crystal, symmetry, system, method, remark, result
K2Ba2Pr2Pa2O11(10-1) slab, "P-1, triclinic", -, an ML model of the study of adsorption in HSE06 (starting from r2SCAN's structures), -, F adsorption energy (HSE06) 0.29 eV
"SiBOxNy glass (Si:B = 94:6, O:N = 33:67)", -, -, ML-r2SCAN meta-GGA, a learned potential made the glass, DC dielectric constant 6.93
ordered Hf0.5Ti0.5Si2, "Pmm2, orthorhombic", "Si diffusion via vacancies, path: the easiest", ML-r2SCAN on a learned potential's paths, -, activation energy for migration 0.34 eV
LaSc2Mg2Sn2, "R-3m, rhombohedral", -, ML-r2SCAN meta-GGA, -, predicted E_gap 0.00 eV
Na2LiBiO4, P-1, -, ML-TASK, -, predicted E_gap 2.33 eV
Ni(111) on AlN(11−20) (wurtzite structure), -, -, ML-r2SCAN+rVV10, this method failed a lab check, ideal work of separation 2.28 J/m²
Ge, P63/mmc, dilute Al solute, ML-r2SCAN+rVV10, -, enthalpy of solution from the pure element 0.28 eV
LuNaTe2, P3m1, -, ML-r2SCANh, -, static relative permittivity 12.8
HfP2Se7, "Fddd, orthorhombic", -, ML-r2SCAN+rVV10, -, hole effective mass 1.63 m_0
Hf(TeO3)2, Pa-3, -, ML-r2SCAN+rVV10, -, formation energy from the elements -2.00 eV per atom
Mn2Si2O5(TeO3), "Cm, monoclinic", -, ML-r2SCAN+U, -, predicted E_gap 2.90 eV
"silicon (111) covered by yttrium dodecaboride, with Mo segregated at the interface", -, -, ML-r2SCAN meta-GGA, -, interfacial energy σ 1.00 J/m²
amorphous La82Mo18 oxide, -, -, ML-r2SCAN+rVV10, a learned potential made the glass, E_form -3.42 eV per atom
U2Co3As, P63/mmc, "Co and As on each other's sites, charge: 0", ML-r2SCAN meta-GGA, -, formation energy of a close antisite pair 2.18 eV
Ba4NdYGa2O10(10-1) slab, "P-1, triclinic", -, ML-r2SCAN meta-GGA, 4f levels left out, valence band maximum below the vacuum level 4.16 eV
"SiHfAlOxNy glass (Si:Hf:Al = 73:22:5, O:N = 85:15)", -, -, ML-r2SCAN+rVV10, a learned potential made the glass, E_form -2.78 eV per atom